Estimates, from a fitted model

Just to confirm, the room-temperature ML-estimated high-frequency dielectric constant of Rb1.66Fe0.3Ti7.7O16 (rubidium iron titanium oxide) is 6.3. Figure 3. Structure of CrCoF6 (chromium cobalt fluoride), whose ML-estimated dielectric constant ε_∞ is 3.12. Under ambient conditions, NdSbSe4 has an ML-estimated electronic permittivity of 7.1.